Q: What does ML-r2SCAN+rVV10 and r2SCAN give for germanium ditelluride (GeTe2) (space group P2_1/c)?
A: The Frohlich constant for electrons is 0.292.

Task: estimate the ML-r²SCAN result for Ca3Ge14La3Mg4 (space group Amm2).
Answer: reflectivity at 633 nm 53.9 %

Task: estimate the ML-r2SCAN+rVV10 result for a Mn5Ge3(0001)/AgScO2(01-12) junction.
Answer: minimum interfacial distance 1.92 Å

Task: estimate the ML-r2SCAN+rVV10 shifted to the HSE06 gap result for CeFe4K2PbSe10 (space group R32).
Answer: long-wavelength refractive index 2.80